Estimated by a model fitted to DFT

Within estimated r²SCAN+rVV10, cubic GeTe(100) on a rhombohedral KLaS₂(101̄1) substrate is found to have an ideal work of separation (W_sep) of 0.48 J/m².
Within estimated r²SCAN+rVV10, trigonal CaCd₂Sb₂(0001) on a cubic InSb(111)A substrate is found to have an ideal work of separation (W_sep) of 0.76 J/m².
Within estimated r²SCAN+rVV10, rhombohedral KErS₂(0001) on a tetragonal Pr₂O₂Te(101) substrate is found to have an ideal work of separation (W_sep) of 1.1 J/m².
Within estimated r²SCAN+rVV10, Fm-3m Pt(110) on P41212 SiO2(100) (remark: this method failed a lab check: work of separation) is found to have an ideal work of separation (W_sep) of 2.38 J/m².
Within estimated r²SCAN+rVV10, orthorhombic ZrPtGe(101) on a hexagonal Ti₂InN(0001) substrate is found to have an ideal work of separation (W_sep) of 4.41 J/m².
Within estimated r²SCAN+rVV10, Pnma Ir2Si(010) on P21/c Ba2TiO4(10-1) (remark: this method failed a lab check: work of separation) is found to have an ideal work of separation (W_sep) of 1.22 J/m².
Within estimated r²SCAN+rVV10, cubic SrPd₂(111) on a hexagonal ZnO(0001)A substrate (remark: this method failed a lab check: work of separation) is found to have an ideal work of separation (W_sep) of 2.45 J/m².
Within estimated r²SCAN+rVV10, R-3m B13C2(01-12) on Pm-3m LaZn(110) is found to have an ideal work of separation (W_sep) of 3.5 J/m².